Estimated by a model fitted to DFT

TiO$_2$(110) [P4$_2$/mnm] on trigonal BaZnO$_2$(10-10) by ML-estimated r2SCAN+rVV10 => work of separation 2.02 J/m2
Ti(0001) on Ca-ended CaTiO3(010) (orthorhombic perovskite structure) by ML-estimated r2SCAN+rVV10 (remark: this method failed a lab check: a work of adhesion's change between two substrates) => work of separation 1.86 J/m2
film of Y(0001) on ZrSiO$_4$(100) by ML-estimated r2SCAN+rVV10 (remark: this method failed a lab check: a work of adhesion's change between two substrates) => work of separation 1.91 J/m2
Fm-3m Ir(100) on Fm-3m LiBr(100) by ML-estimated r2SCAN+rVV10 (remark: this method failed a lab check: work of separation) => work of separation 0.68 J/m2
tetragonal Ta$_2$B(101) on trigonal SiTe$_2$(10-10) by ML-estimated r2SCAN+rVV10 => work of separation 3.4 J/m2
orthorhombic PdSi(101) on anti-PbCl2-type Cs$_2$S(001) by ML-estimated r2SCAN+rVV10 (remark: this method failed a lab check: work of separation) => work of separation 0.8 J/m2
Cmcm YGe3(010) on P4132 Ta3Al2C(110) by ML-estimated r2SCAN+rVV10 => work of separation 3.01 J/m2
rock-salt TbAs(100) on cubic TiC(100) by ML-estimated r2SCAN+rVV10 => work of separation 1.18 J/m2
L12 VRh$_3$(100) on rock-salt InTe(111) by ML-estimated r2SCAN+rVV10 => work of separation 2.63 J/m2
cubic NiAl(111) on rhombohedral InSe(0001) by ML-estimated r2SCAN+rVV10 (remark: this method failed a lab check: work of separation) => work of separation 1.3 J/m2
tetragonal Co$_2$B(110) on body-centered tetragonal In(001) by ML-estimated r2SCAN+rVV10 => work of separation 3.12 J/m2
I4/mmm Hf3Te2(001) on R-3m Sb2Te2Se(0001) by ML-estimated r2SCAN+rVV10 (remark: this method failed a lab check: work of separation) => work of separation 0.31 J/m2
orthorhombic Pd$_3$B(001) on cubic TiPtSn(110) by ML-estimated r2SCAN+rVV10 (remark: this method failed a lab check: work of separation) => work of separation 3.09 J/m2
monoclinic Pt$_5$Se$_4$(001) on cubic MgSe(100) by ML-estimated r2SCAN+rVV10 (remark: this method failed a lab check: work of separation) => work of separation 0.66 J/m2
delafossite PtCoO$_2$(0001) on cubic HfO$_2$(111) by ML-estimated r2SCAN+rVV10 (remark: this method failed a lab check: work of separation) => work of separation 2.36 J/m2
cubic BaSe(100) on tetragonal Ba$_3$In$_2$O$_6$(001) by ML-estimated r2SCAN+rVV10 => work of separation 0.6 J/m2
tetragonal AlInP$_2$(112) [zincblende (110)] on perovskite YScO$_3$(001) by ML-estimated r2SCAN+rVV10 => work of separation 1.82 J/m2
film of Ta(110) on TaN-ended tungsten carbide-structured TaN(10−11) by ML-estimated r2SCAN+rVV10 (remark: this method has passed no lab check, and failed one on pairs that react) => work of separation 5.02 J/m2
Ce(111) on Ga-ended Ti2GaC(0001) (211 MAX structure) by ML-estimated r2SCAN+rVV10 (remark: this method has passed no lab check, and failed one on pairs that react) => work of separation 2.83 J/m2
trigonal CaI$_2$(0001) on cubic Cs$_2$TeBr$_6$(111) by ML-estimated r2SCAN+rVV10 => work of separation 0.17 J/m2
cubic Mo$_3$Si(100) on orthorhombic Co$_2$Si(001) by ML-estimated r2SCAN+rVV10 => work of separation 4.32 J/m2
tetragonal CuBSe$_2$(101) on tetragonal CdAs$_2$(100) by ML-estimated r2SCAN+rVV10 => work of separation 0.77 J/m2
R-3m RbTbSe2(10-11) on P-3m1 Er2O2Se(0001) by ML-estimated r2SCAN+rVV10 => work of separation 0.32 J/m2
Cu(111) on O-ended PtCoO2(0001) (delafossite structure) by ML-estimated r2SCAN+rVV10 (remark: this method has passed no lab check, and failed one on pairs that react) => work of separation 2.96 J/m2
film of Tl(0001) on MoO$_2$(−101) by ML-estimated r2SCAN+rVV10 (remark: this method has passed no lab check, and failed one on pairs that react) => work of separation 0.67 J/m2
Fm-3m LaH2(111) on P63/mmc AuSn(10-10) by ML-estimated r2SCAN+rVV10 => work of separation 1.52 J/m2
trigonal TiSe$_2$(0001) on β-Zr$_2$N$_2$S(0001) by ML-estimated r2SCAN+rVV10 (remark: this method failed a lab check: work of separation) => work of separation 0.72 J/m2
hexagonal Ti(0001) on monoclinic TaSb$_2$(20-1) by ML-estimated r2SCAN+rVV10 => work of separation 3.03 J/m2
pyrochlore Bi$_2$Ir$_2$O$_7$(110) on hexagonal Mn$_5$Ge$_3$(10-10) by ML-estimated r2SCAN+rVV10 => work of separation 2.87 J/m2
cubic LiBr(110) on monoclinic SrNb$_2$O$_6$(010) by ML-estimated r2SCAN+rVV10 => work of separation 0.78 J/m2
orthorhombic TiSi(110) on cubic LaZn(100) by ML-estimated r2SCAN+rVV10 => work of separation 2.5 J/m2
B2 VTc(110) on trigonal La$_2$O$_2$S(01-11) by ML-estimated r2SCAN+rVV10 (remark: this method failed a lab check: work of separation) => work of separation 1.57 J/m2